Neural-network predictions for possibly hypothetical materials (not first-principles results)

formula & symmetry & case & method & remark & result \\
\hline
orthorhombic N$_6$Th$_3$W & Cmc2$_1$ & - & ML-HSE06 & - & estimated energy band gap 3.2 eV \\
monoclinic C$_{11}$H$_{11}$N$_3$ (001) surface & C2 & - & ML-r2SCAN+rVV10 & - & IP 4.8 eV \\
ZrOs$_2$ contact on BAs(001) & - & - & ML-r2SCAN with HSE06 band edges & this method failed a lab check & n-type SBH 1.0 eV \\
orthorhombic oxygen difluoride & Aea2 & - & ML-r²SCAN & - & hole effective mass 6 mₑ \\
triclinic CdMn$_2$O$_6$U (110) surface & P$\bar{1}$ & from the bulk band edges & ML-r2SCAN+U & - & IP 4.9 eV \\
interface of ZnS$_{0.0625}$Se$_{0.9375}$ with In$_{0.3125}$Ga$_{0.6875}$P on InAs(001) & - & - & ML-HSE06 + spin-orbit coupling & this method failed a lab check & VBO (first layer relative to the second layer) -0.5 eV \\
NbIr3 on InGaAs2(110) & - & - & ML-r2SCAN with HSE06 band edges & this method failed a lab check & n-type SBH -0.1 eV \\
a-Si$_{0.7}$Ta$_{0.3}$O$_x$ & - & - & an ML model of a learned potential & - & mass per unit volume 3.6 g/cc \\
interface of In$_{0.625}$Al$_{0.3125}$Ga$_{0.0625}$P with AlAs$_{0.6875}$Sb$_{0.3125}$ on GaAs(001) & - & - & ML-HSE06 + spin-orbit coupling & this method failed a lab check & CBO (second layer relative to the first layer) -0.2 eV \\
Gd3BiO3 & C2/m & at 300 K & ML-r²SCAN & - & lattice thermal conductivity without isotope scattering 2.2 W m⁻¹ K⁻¹ \\
amorphous La62Nb23Ta8Pb7 & - & - & ML-r²SCAN & a learned potential made the glass; the modulus is about 15% above a fully relaxed glass's & Young modulus 35 GPa \\
largely disordered HfSr–a-Al$_2$O$_3$ interface, with 7 interfacial O atoms per nm² & - & - & ML-r²SCAN & a learned potential made the glass & work of separation with slabs frozen at the interface geometry 2.7 J m⁻² \\
a-Si$_{0.44}$K$_{0.34}$P$_{0.22}$O$_x$ & - & - & ML-r²SCAN & a learned potential made the glass & total dielectric constant (electronic + ionic) 5.5 \\
WSi$_2$(001) on VRh$_3$(110) & - & - & ML-r2SCAN+rVV10 & this method failed a lab check & work of separation 5.3 J m⁻² \\
MoSn15Ge31Si16As & P1 & - & ML-HSE06 & - & estimated energy band gap 0.4 eV \\
monoclinic As$_3$Cd$_5$Na$_3$P$_4$Si$_2$ & P2$_1$/m & - & ML-r²SCAN & - & low-frequency dielectric constant 20 \\